Approximate values: calculated results with some random noise added.

Within approximate r2SCAN meta-GGA, the highest solute-jump saddle-point energy E<sub>sp</sub> for diffusion of the Ni<sub>Ag</sub>-V<sub>Ag</sub> complex in Ag comes to about 0.8 eV.
For a system consisting of diffusion of the Au<sub>Ti</sub>-V<sub>Ti</sub> complex in C54 TiSi<sub>2</sub>, the approximate r2SCAN meta-GGA highest solute-jump saddle-point energy E<sub>sp</sub> is about 1.4 eV.
Modelling diffusion of the In<sub>Nb</sub>-V<sub>Nb</sub> complex in Nb with approximate r2SCAN meta-GGA, one finds that the highest solute-jump saddle-point energy E<sub>sp</sub> is 0.8 eV.
For P migration by the vacancy mechanism in Ge (Fd-3m, diamond-cubic, on Ge's site, paired with a vacancy of Ge, charge -2, unpaired electrons: 1) (remark: At the lowest form or the saddle a carrier is only weakly bound, and spreads over much of the supercell), the highest solute-jump saddle-point energy E<sub>sp</sub> expected from approximate HSE06 hybrid DFT is 0.71 eV.
For diffusion of the Ta<sub>Zr</sub>-V<sub>Zr</sub> complex in monoclinic ZrO<sub>2</sub> (charge state -3), the highest solute-jump saddle-point energy E<sub>sp</sub> expected from approximate HSE06 hybrid DFT is 2.2 eV.
